Surrogate-model predictions

Q: What does ML-r2SCAN+rVV10 give for P4/mmm MnPd(101) on a Pbcm TlF(001) substrate (remark: this method failed a lab check: work of separation)?
A: The W_sep is 0.95 J/m^2.

Task: estimate the ML-r2SCAN+rVV10 result for P6/mmm CoSn(0001) on a Fm-3m Ir(100) substrate.
Answer: W_sep 5.15 J/m^2

Task: estimate the ML-r2SCAN+rVV10 result for P-3m1 ZrSe2(0001) on P21/c As2S3(010).
Answer: W_sep 0.23 J/m^2

Task: estimate the ML-r2SCAN+rVV10 result for P4/nmm Ta2Se(001) on a Fm-3m Ir(110) substrate.
Answer: W_sep 1.73 J/m^2